Machine-learning estimates, not calculations

{"compound": "rhombohedral Sb(0001) with an orthorhombic TiB(001) overlayer", "method": "surrogate r2SCAN+rVV10", "ideal work of separation (W_sep) [J/m2]": 2}
{"compound": "cubic HfN(100) with a monoclinic Ni3Sn4(20-1) overlayer", "method": "surrogate r2SCAN+rVV10", "ideal work of separation (W_sep) [J/m2]": 2}
{"compound": "orthorhombic CdP2(010) with a cubic BaTe(100) overlayer", "method": "surrogate r2SCAN+rVV10", "ideal work of separation (W_sep) [J/m2]": 0.6}
{"compound": "cubic NdCd(100) with a tetragonal Zr3Te(110) overlayer", "method": "surrogate r2SCAN+rVV10", "ideal work of separation (W_sep) [J/m2]": 2.8}